compound; space group; case; method; remark; result
amorphous Si81Zr10B9 oxide; -; -; ML-r2SCAN+rVV10; a learned potential made the glass; mass per unit volume 2.44 g cm⁻³
β-Ga2O3/β-Al1.5In0.5O3 on β-Al0.25Ga1.75O3(010); -; -; an ML model of a dielectric-dependent hybrid+SOC; this method failed a lab check; conduction band discontinuity ΔE_c (positive if higher in the second layer) 0.79 eV
Sc6SbSe4; P-3m1; V_Se migration, path: the easiest; ML-r2SCAN on a learned potential's paths; -; diffusion energy barrier 2.09 eV
Sc3WRe5; P4_12_12; -; ML-r2SCAN; -; G 80 GPa
Fddd Sc2S3(001) on Ibam SiS2(010); -; -; ML-r2SCAN+rVV10 with HSE06 band edges; -; valence band discontinuity ΔE_v (positive if higher in the film) 1.61 eV
amorphous gallium-calcium-selenium (39 at.% Ga, 19 at.% Ca and 42 at.% Se); -; -; ML-r2SCAN with HSE06's shift; "a learned potential made the glass; this method failed a lab check"; estimated Tauc-plot optical bandgap 1.82 eV
CaSi2As2; P4/nmm; (100) facet; ML-r2SCAN; -; surface formation energy 0.46 J/m2
GaN/In0.3125Ga0.6875N on GaN(0001); -; -; ML-HSE06+SOC; this method failed a lab check; valence band discontinuity ΔE_v (positive if higher in the first layer) -0.36 eV
Ta3Ir12Zn2; P2_1/m; (001) facet; ML-r2SCAN; -; work function φ 4.52 eV
Mg3NiBe2Si2; Pn-3m; -; ML-r2SCAN; -; bulk modulus B 88 GPa
a-Si24.8Mg14.5O54N6.7; -; -; ML-r2SCAN; a learned potential made the glass; ΔE_f -2.68 eV per atom
Hg2As3P; P212121; interstitial Hg; ML-r2SCAN with HSE06 band edges; further charges may be stable; E(0/+) - E_VBM 0.66 eV
Pm-3m LuMg(110) on I41/amd HfSiO4(101); -; -; ML-r2SCAN+rVV10; this method failed a lab check; work of separation 1.92 J/m2
a-P17Zr8.5Al6O68.5; -; -; ML-r2SCAN+rVV10; a learned potential made the glass; elastic modulus (E) 71 GPa
Cu3TaSe2S2; F-43m; -; ML-r2SCAN; -; static dielectric constant 6.30
W2MoCr; P4/mmm; -; ML-r2SCAN; -; unscreened plasma frequency 5.99 eV
YbTaH7; P2_1/m; (10-1) facet; ML-r2SCAN; -; surface formation energy 0.51 J/m2
face-centered cubic gold; -; dilute Si dopant; ML-r2SCAN; -; solution energy referenced to the solute's elemental chemical potential 0.98 eV
KSnBr2F; P21/m; at 300 K; ML-r2SCAN; -; isotopically pure lattice thermal conductivity 0.58 W m⁻¹ K⁻¹
CoAl (110) in contact with VN (001) (rock salt type); -; -; ML-r2SCAN+rVV10; this method failed a lab check; work of separation 2.10 J/m2
a-Hf18.3Zr9Ti6O66.7; -; -; ML-r2SCAN with HSE06's shift; "a learned potential made the glass; this method failed a lab check"; estimated Tauc-plot optical bandgap 4.38 eV
BaMn2As4; I4/mmm; -; ML-r2SCAN; -; bulk modulus B 46.4 GPa
C14H10Se4O6Zn; P-3m1; -; ML-r2SCAN+rVV10; -; electron effective mass 2.8 mₑ
Bi5PaO8(NO3)4; P2; -; ML-HSE06; -; estimated E_gap 3.73 eV
IrSbTe; Pbca; (001) facet; ML-r2SCAN; -; ionisation energy 5.13 eV
MgSc2NbN4; P2/m; -; ML-r2SCAN, from the Fermi surface; -; direction-averaged plasma frequency 4.31 eV
Dy2InGe2; P4/mbm; -; ML-r2SCAN; 4f levels left out; estimated E_gap 0.00 eV
Zr5W4In2B4C5; P6_3/mmc; -; ML-r2SCAN; -; bulk modulus B 219 GPa
ordered Cd0.125Zn0.875Se; F-43m; point defect Fe_Zn, under the most favorable growth conditions for the defect; ML-r2SCAN with HSE06 band edges; further charges may be stable; formation energy (E_F = E_g/2) 0.24 eV
Ga4GeS7; Pc; point defect F_S, under the most favorable growth conditions for the defect; ML-r2SCAN with HSE06 band edges; further charges may be stable; formation energy (E_F = E_g/2) 0.98 eV
Pd2IrIn3; P4/mmm; -; ML-r2SCAN; -; unscreened plasma frequency 6.14 eV
amorphous tin-germanium-silicon-selenium (13 at.% Sn, 12 at.% Ge, 4 at.% Si and 71 at.% Se); -; -; ML-r2SCAN; a learned potential made the glass; static dielectric constant 10.3